Values estimated by a neural network for known or invented materials:

a-Hf₅₉Si₁₅B₂₆ by ML-r²SCAN (remark: a learned potential made the glass) -> volumetric mass density 11.59 g/cm3
amorphous Ga35In34Sn21Hf10 oxide by ML-r²SCAN+rVV10 (remark: a learned potential made the glass) -> volumetric mass density 6.62 g/cm3